Machine-learning estimates for real and hypothetical materials (not simulated directly):

Compound	Symmetry	Method	Remark	Result
Rh(001)/Ti-terminated Mn5Si3-structured Ti5Si3(0001)	-	ML-r²SCAN+rVV10	this method failed a lab check	work of separation (WoS) 5.4 J m⁻²
fcc Ag(111) on an orthorhombic ZnSb(010) substrate	-	ML-r²SCAN+rVV10 with HSE06 band edges	this method failed a lab check	Schottky barrier to the conduction band 0.6 eV
Fm-3m LiF(100) on Fd-3m TiW(110) [bcc (110)]	-	ML-r²SCAN+rVV10	this method failed a lab check	work of interfacial separation 0.7 J m⁻²
Li2SnMnO4 (lithium tin manganese oxide)	I-4m2	ML-r²SCAN+U	-	bulk modulus 118 GPa
Fm-3m Ag(111) on Pca21 PtGeSe(010)	-	ML-r²SCAN+rVV10 with HSE06 band edges	this method failed a lab check	Schottky barrier to the conduction band 0.3 eV
Ru-Pd-Zn compound RuPd4Zn5	P4/mmm	ML-DFT (r2SCAN)	-	plasma energy 5.2 eV
SrSnxGe1−xO3 (x = 0.75)/AgTaO3 on a (001) BiAlO3 substrate	-	an ML model of a dielectric-dependent hybrid with spin–orbit coupling	this method failed a lab check	valence band lineup (first layer measured from the second layer) -1.3 eV
Mo2Hf2C3 (molybdenum hafnium carbide)	C2/m	ML-DFT (r2SCAN)	-	intrinsic resistivity at 300 K 31 μΩ·cm
Cs2SbF5	Cmcm	ML-DFT (r2SCAN)	without LO-TO splitting	ω_max(Γ) 528 1/cm
Be1 Cu3 S1 Se3	P2	ML-r²SCAN+rVV10	-	bulk modulus 82 GPa
Lu–c-BN(001) interface	-	ML-r²SCAN with HSE06 band edges	this method failed a lab check	Schottky barrier to the conduction band 3.4 eV
C2 P2 Sr1 Zr3	P3m1	ML-DFT (r2SCAN)	-	plasma energy 2.6 eV